Predictions of a model fitted to DFT for real and hypothetical materials.

* SrAl2Te2Se2 (Cccm): ML-r2SCAN+rVV10 and r2SCAN strongest infrared line's intensity 612 km/mol
* Cd(0001) [P63/mmc]/Ta(111) [Im-3m] junction: ML-r2SCAN+rVV10 contact potential 0.00 eV
* Sc2GeS (P-62m): ML-r²SCAN volume 19.3 Å³/atom
* Cs4Ca3F10 (P-1): ML-r2SCAN+U shifted to the HSE06 gap birefringence at long wavelengths 0.0026